Q: What does ML-r²SCAN give for tetragonal Pd2Ag2Al [No. 139]?
A: The lateral contraction ratio ν is 0.347.

Task: estimate the ML-r2SCAN+rVV10 result for Sr2Sn2SbP3 [C2].
Answer: lateral contraction ratio ν 0.282

Task: estimate the ML-r2SCAN+rVV10 result for trigonal YMg4Ga7Te8Se8 [No. 164].
Answer: lateral contraction ratio ν 0.264

Q: What does ML-r²SCAN give for cubic Ta3Ti2AlFePd24 [No. 225]?
A: The lateral contraction ratio ν is 0.312.

Task: estimate the ML-r²SCAN result for monoclinic Ta5As [No. 12].
Answer: lateral contraction ratio ν 0.346

Q: What does ML-r²SCAN give for tetragonal Hf3B2 [No. 127]?
A: The lateral contraction ratio ν is 0.223.

Task: estimate the ML-r²SCAN result for orthorhombic Li2Ca4Al2Ag [No. 38].
Answer: lateral contraction ratio ν 0.279

Task: estimate the ML-r2SCAN+U result for monoclinic Gd2Y2TiCo3O13 [No. 14].
Answer: lateral contraction ratio ν 0.282